Predictions of a model fitted to DFT (not simulated directly)

1. crystalline HfC on a-HfO2: ML-r²SCAN (remark: a learned potential made the glass) unrelaxed W_sep 1.88 J/m^2
2. HfSb on amorphous HfO2: ML-r²SCAN (remark: a learned potential made the glass) unrelaxed W_sep 1.60 J/m^2
3. largely disordered Tl3Ta on a-ZrO2, interfacial oxygen 7 nm⁻²: ML-r²SCAN (remark: a learned potential made the glass) unrelaxed W_sep 2.66 J/m^2
4. crystalline Zr3IrN4 on a-Al2O3: ML-r²SCAN (remark: a learned potential made the glass) unrelaxed W_sep 1.55 J/m^2
5. largely disordered Hf3Ca on amorphous HfSiO4: ML-r²SCAN (remark: a learned potential made the glass) unrelaxed W_sep 3.50 J/m^2
6. Ta3Si on a-ZrO2: ML-r²SCAN (remark: a learned potential made the glass) unrelaxed W_sep 2.90 J/m^2
7. AlSn on a-HfO2: ML-r²SCAN (remark: a learned potential made the glass) unrelaxed W_sep 1.55 J/m^2
8. NbAu on a-SiO2: ML-r²SCAN (remark: a learned potential made the glass) unrelaxed W_sep 0.32 J/m^2
9. GaAg on amorphous Al2O3: ML-r²SCAN (remark: a learned potential made the glass) unrelaxed W_sep 0.57 J/m^2
10. crystalline Hf3Cu on a-HfO2, interfacial oxygen 4.5 nm⁻²: ML-r²SCAN (remark: a learned potential made the glass) unrelaxed W_sep 3.71 J/m^2
11. TiSi on a-Al2O3: ML-r²SCAN (remark: a learned potential made the glass) unrelaxed W_sep 1.76 J/m^2
12. CaCd on a-ZrO2: ML-r²SCAN (remark: a learned potential made the glass) unrelaxed W_sep 2.79 J/m^2
13. largely disordered PbNb on a-ZrO2, interfacial oxygen 2 nm⁻²: ML-r²SCAN (remark: a learned potential made the glass) unrelaxed W_sep 2.08 J/m^2
14. TcZr on a-Al2O3, interfacial oxygen 4.5 nm⁻²: ML-r²SCAN (remark: a learned potential made the glass) unrelaxed W_sep 3.00 J/m^2
15. WTi3 on amorphous HfO2: ML-r²SCAN (remark: a learned potential made the glass) unrelaxed W_sep 3.88 J/m^2
16. Al3Cu on a-HfO2: ML-r²SCAN (remark: a learned potential made the glass) unrelaxed W_sep 1.97 J/m^2
17. crystalline Ba3W on a-ZrO2: ML-r²SCAN (remark: a learned potential made the glass) unrelaxed W_sep 3.15 J/m^2
18. crystalline CdNb on a-Al2O3, interfacial oxygen 2 nm⁻²: ML-r²SCAN (remark: a learned potential made the glass) unrelaxed W_sep 2.19 J/m^2
19. PbPt on amorphous Al2O3: ML-r²SCAN (remark: a learned potential made the glass) unrelaxed W_sep 0.30 J/m^2
20. NbRu on a-HfO2: ML-r²SCAN (remark: a learned potential made the glass) unrelaxed W_sep 2.84 J/m^2
21. crystalline Os3Ta on amorphous HfO2: ML-r²SCAN (remark: a learned potential made the glass) unrelaxed W_sep 2.86 J/m^2
22. largely disordered AgAu on a-ZrO2, interfacial oxygen 7 nm⁻²: ML-r²SCAN (remark: a learned potential made the glass) unrelaxed W_sep 3.02 J/m^2
23. crystalline Ti3Hf on a-HfO2: ML-r²SCAN (remark: a learned potential made the glass) unrelaxed W_sep 4.38 J/m^2
24. MgTa on a-HfSiO4: ML-r²SCAN (remark: a learned potential made the glass) unrelaxed W_sep 1.40 J/m^2
25. Pb3Ir on a-HfO2: ML-r²SCAN (remark: a learned potential made the glass) unrelaxed W_sep 0.23 J/m^2
26. Ba3Pb on a-SiO2: ML-r²SCAN (remark: a learned potential made the glass) unrelaxed W_sep 2.56 J/m^2
27. Os3Pd on a-ZrO2: ML-r²SCAN (remark: a learned potential made the glass) unrelaxed W_sep 1.71 J/m^2
28. crystalline WZrN2 on a-HfO2, interfacial oxygen 4.5 nm⁻²: ML-r²SCAN (remark: a learned potential made the glass) unrelaxed W_sep 4.59 J/m^2
29. NbSr on amorphous HfO2: ML-r²SCAN (remark: a learned potential made the glass) unrelaxed W_sep 2.55 J/m^2
30. Ru3Os on a-HfO2: ML-r²SCAN (remark: a learned potential made the glass) unrelaxed W_sep 2.07 J/m^2
31. NbPd on a-ZrO2: ML-r²SCAN (remark: a learned potential made the glass) unrelaxed W_sep 2.46 J/m^2
32. Ca3W on a-Al2O3: ML-r²SCAN (remark: a learned potential made the glass) unrelaxed W_sep 2.81 J/m^2